Estimates from a network trained on simulations for known or invented materials (not calculations):

With ML-r²SCAN, we obtain for the (331) surface of MnNiPtCu in F-43m a work function of 4.50 eV. With ML-r2SCAN+rVV10, we obtain for Ni(111) on top of CeO2(110) (remark: this method failed a lab check) a work of separation of 1.75 J/m².